Task: estimate the ML-DFT (r2SCAN) result for AgNbO3 (C2/m).
Answer: elastic modulus c66 23.6 GPa

Q: What does ML-r²SCAN+U give for ZnTi₂O₄ (I4₁/a)?
A: The predicted direct band gap deformation potential ∂Eg,dir/∂ln V is 2.47 eV.

Task: estimate the ML-DFT (r2SCAN) result for NiGa₃ (Cmmm).
Answer: position of the reflectivity dip 517 nm

Q: What does ML-DFT (r2SCAN) give for In₅C₃ (P3̄)?
A: The bulk modulus is 45 GPa.

Task: estimate the ML-r²SCAN shifted to the HSE06 gap + SOC result for Ni5Se2S3F30 (Fm-3m).
Answer: refractive index at 589 nm 1.55

Task: estimate the ML-r²SCAN+rVV10 shifted to the HSE06 gap result for CaYGaGeO₆ (Pc).
Answer: static electronic birefringence 0.0128

Task: estimate the ML-DFT (r2SCAN) result for AsAu₅ (Cmmm).
Answer: C_abs/V of a small sphere in water (700–1350 nm) 3.66 μm²/μm³

Q: What does ML-r²SCAN+rVV10 give for K₄HgAs₂ (R3̄m)?
A: The vibrational free energy F_vib at T = 1000 K is -534 meV per atom.

Task: estimate the ML-r²SCAN+U+rVV10 shifted to the HSE06 gap result for MoF₄ (P4₂/mnm).
Answer: optical absorption edge at 1 μm⁻¹ (direct transitions only) 3.63 eV

Q: What does ML-DFT (r2SCAN) give for Cu8PdGa7O16 (C2/m)?
A: The elastic modulus is 151 GPa.

Task: estimate the ML-DFT (r2SCAN) result for TlCoHfS₃ (P2₁/m).
Answer: cohesion energy calculated with SO coupling 4.59 eV/atom

Task: estimate the ML-r²SCAN+U+rVV10 result for GeF₄ (R3̄).
Answer: mean atomic volume 13.8 Å³/atom

Task: estimate the ML-r²SCAN+U and HSE06 result for Mg₂YNbO₆ (R3).
Answer: max. thickness-shear k² 6.2 %

Task: estimate the ML-r²SCAN+rVV10 result for ZnBi₂ (Pnnm).
Answer: rms band velocity at the Fermi level 10.2 ×10⁵ m/s

Task: estimate the ML-r²SCAN, of the electrons alone, at long wavelengths result for Al₂Ge₄O₁₁ (P1̄).
Answer: birefringence Δn 0.046

Q: What does ML-r²SCAN+rVV10 and r²SCAN give for Ca₁₆Al₇Sb₈CSe₁₂ (P1̄)?
A: The total intensity of the IR-active modes is 8421 km/mol.